UCrS3 (Pnma) by ML-r2SCAN -> transport spin polarization 99 %
BiAlPd5 (P4/mmm) by ML-r2SCAN -> unscreened free-electron (Drude) plasma energy 3.8 eV
MgBa2Se4 (C222) by ML-r²SCAN+rVV10 -> crystal density 4.9 g/cm³
Y2SiO5(−111) with a Bi(0001) overlayer by ML-r²SCAN+rVV10 -> interfacial distance 2.3 Å
AlY6As2Se3 (C2/m) by ML-r²SCAN+rVV10 -> real part of the dielectric function at 633 nm 2
Al2Sr3 (C2/c) by ML-r2SCAN -> imaginary permittivity ε″ at 633 nm 12
AlGa2AgBa (I-4m2) by ML-r2SCAN -> average imaginary part of the interband relative permittivity (800–2500 nm) 22
BaZrO3(110) [Pm-3m] covered by Na(110) [Im-3m], lattice match 3 by ML-r²SCAN+rVV10 -> d_min (film–substrate) 2.3 Å
CaLi2P4O12 (Pnma) by ML-r2SCAN -> estimated smallest valence-to-conduction band separation at the same k-point 6.7 eV
Pd4Sb3Te5 (R3) by ML-r²SCAN+rVV10 -> opaque-surface solar absorptance α_sol 41 %
Al5GaCu9Si3Au18 (P4/mmm) by ML-r2SCAN -> C33 162 GPa
SnCoAlNb6Ta (Cm) by ML-r2SCAN -> opaque-surface solar absorptance α_sol 38 %